Surrogate-model predictions

[estimated r2SCAN+rVV10] Fd-3m LiGa(110) on Ia-3d Y3Al5O12(110) (remark: this method failed a lab check: work of separation): work per unit area to separate the interface into two free surfaces = 1.91 J m⁻²
[estimated r2SCAN+rVV10] rock salt-type TaC(110)/Ag(001) interface (remark: this method has passed no lab check, and failed one on pairs that react): reversible work per unit area to separate the interface into two free surfaces = 2.5 J m⁻²
[estimated r2SCAN+rVV10] monoclinic Ni3Sn4(100)/α-Tl(0001) interface: work per unit area to separate the interface into two free surfaces = 1.8 J m⁻²
[estimated r2SCAN+rVV10] tetragonal V3B2(100)/tetragonal InGaAs2(100) [zincblende (110)] interface (remark: this method failed a lab check: work of separation): work per unit area to separate the interface into two free surfaces = 3.03 J m⁻²
[estimated r2SCAN+rVV10] tetragonal Cu2CdSnS4(001)/tetragonal BaO2(001) interface: work per unit area to separate the interface into two free surfaces = 0.51 J m⁻²
[estimated r2SCAN+rVV10] antifluorite K2Te(110)/half-Heusler NbFeSb(110) interface: work per unit area to separate the interface into two free surfaces = 1.01 J m⁻²
[estimated r2SCAN+rVV10] tetragonal TiAl(101)/orthorhombic Bi2O2S(110) interface (remark: this method failed a lab check: work of separation): work per unit area to separate the interface into two free surfaces = 2.25 J m⁻²
[estimated r2SCAN+rVV10] cubic SrMg(110)/tetragonal NdOBr(001) interface (remark: this method failed a lab check: work of separation): work per unit area to separate the interface into two free surfaces = 0.36 J m⁻²
[estimated r2SCAN+rVV10] rhombohedral NiS(11-20)/tetragonal Ta3B2(100) interface: work per unit area to separate the interface into two free surfaces = 3.32 J m⁻²
[estimated r2SCAN+rVV10] Pm-3m LiTl(110) on R-3m Sb2Te3(0001) (remark: this method failed a lab check: work of separation): work per unit area to separate the interface into two free surfaces = 0.66 J m⁻²
[estimated r2SCAN+rVV10] Pm-3m LaMg(110) on R-3m Bi(0001): work per unit area to separate the interface into two free surfaces = 1.23 J m⁻²
[estimated r2SCAN+rVV10] Pmmn Cu3Al(021) on Fm-3m LuS(100): work per unit area to separate the interface into two free surfaces = 1.84 J m⁻²
[estimated r2SCAN+rVV10] orthorhombic Mo2C(010)/hexagonal BeO(0001)B interface (remark: this method failed a lab check: work of separation): work per unit area to separate the interface into two free surfaces = 1.74 J m⁻²
[estimated r2SCAN+rVV10] hexagonal LaCu2(0001)/hexagonal MoP(10-11) interface: work per unit area to separate the interface into two free surfaces = 3.06 J m⁻²
[estimated r2SCAN+rVV10] orthorhombic Ag3Sn(001)/tetragonal KAlF4(102) interface (remark: this method failed a lab check: work of separation): work per unit area to separate the interface into two free surfaces = 0.26 J m⁻²
[estimated r2SCAN+rVV10] P63/mmc MgMoN2(0001) on P63/mmc MoSe2(0001): work per unit area to separate the interface into two free surfaces = 1.12 J m⁻²
[estimated r2SCAN+rVV10] P4/mmm FePd(001) on Pm-3m NbIr3(100): work per unit area to separate the interface into two free surfaces = 6.5 J m⁻²
[estimated r2SCAN+rVV10] P4/mmm TiAl(001) on Cmcm VB(010): work per unit area to separate the interface into two free surfaces = 5.53 J m⁻²
[estimated r2SCAN+rVV10] L12 ScRh3(100)/cubic Xe(111) interface (remark: this method failed a lab check: work of separation): work per unit area to separate the interface into two free surfaces = 0.32 J m⁻²
[estimated r2SCAN+rVV10] rock salt-type ScN(001)/Be(0001) interface (remark: this method failed its lab check): reversible work per unit area to separate the interface into two free surfaces = 1.35 J m⁻²
[estimated r2SCAN+rVV10] face-centered cubic Pt(100)/tetragonal SnF4(001) interface (remark: this method failed a lab check: work of separation): work per unit area to separate the interface into two free surfaces = 0.36 J m⁻²
[estimated r2SCAN+rVV10] hexagonal NbB2(0001)/palmierite-type Sr3V2O8(0001) interface (remark: this method failed a lab check: work of separation): work per unit area to separate the interface into two free surfaces = 1.08 J m⁻²
[estimated r2SCAN+rVV10] trigonal CaI2(0001)/tetragonal AlInP2(100) [zincblende (110)] interface: work per unit area to separate the interface into two free surfaces = 0.21 J m⁻²
[estimated r2SCAN+rVV10] orthorhombic PtGe2(101)/cubic AlP(110) interface (remark: this method failed a lab check: work of separation): work per unit area to separate the interface into two free surfaces = 1.39 J m⁻²
[estimated r2SCAN+rVV10] CuAu(101) on Ti-ended Ti2GaC(0001) (211 MAX structure) (remark: this method has passed no lab check, and failed one on pairs that react): reversible work per unit area to separate the interface into two free surfaces = 4.08 J m⁻²
[estimated r2SCAN+rVV10] P4/mmm MnIr(101) on Cmcm TlI(010) (remark: this method failed a lab check: work of separation): work per unit area to separate the interface into two free surfaces = 0.91 J m⁻²
[estimated r2SCAN+rVV10] antifluorite Rh2P(111)/cubic LuPd(100) interface: work per unit area to separate the interface into two free surfaces = 3.9 J m⁻²
[estimated r2SCAN+rVV10] trigonal PtSe2(0001)/hexagonal WC(11-20) interface: work per unit area to separate the interface into two free surfaces = 1.38 J m⁻²
[estimated r2SCAN+rVV10] cubic TbHg(100)/hexagonal Nb3Te4(10-10) interface: work per unit area to separate the interface into two free surfaces = 2.24 J m⁻²
[estimated r2SCAN+rVV10] hexagonal Hf(10-11)/tetragonal Ti5Te4(110) interface: work per unit area to separate the interface into two free surfaces = 2.27 J m⁻²
[estimated r2SCAN+rVV10] hexagonal BaAgP(10-10)/cubic PbTe(100) interface: work per unit area to separate the interface into two free surfaces = 0.73 J m⁻²
[estimated r2SCAN+rVV10] rhombohedral Sr2NBr(0001)/orthorhombic SrCaGe(001) interface: work per unit area to separate the interface into two free surfaces = 0.43 J m⁻²